Task: estimate the ML-r2SCAN+rVV10 with HSE06 band edges result for the I4_1/amd scandium phosphate (110)/P6_3mc aluminum nitride (11-20) heterointerface.
Answer: VBO (ScPO4 − AlN) -2.3 eV

Q: What does ML-r2SCAN, quasi-harmonic to first order give for rhombohedral Y-Ir-Ga compound Y2Ir3Ga (R-3m)?
A: The mean linear thermal expansion coefficient at 300 K from r2SCAN is 9 10⁻⁶/K.